Estimates, from a fitted model

compound | ML-estimated band gap [electronvolts]
Rb2Sr(SeO3)2 is 5.01
Al0.9TlBi0.1Te2 is 1.07
Al0.1Ga0.9As0.05P0.95 is 2.23
KAg9Hg2P2S12 is 1.93
Mn3Nb2Co7Mo3O21 is 1.65
NaBSe2 (R-3m) is 2.73
ScCoO3 is 1.72
La(InTe2)3 is 0.69
Ca2InSiSbO8 is 4.52
K6Ta0.39Nb3.61S25 is 1.95
Li2Pd(HO)6 is 2.62
SnS0.2Se0.8 is 0.90
Sm0.98Lu0.02ClO (P4/nmm) is 4.77
FeH3NF3 is 3.48
Hf2Ga2HgS8 is 2.32
Rb2PtCl4 is 2.16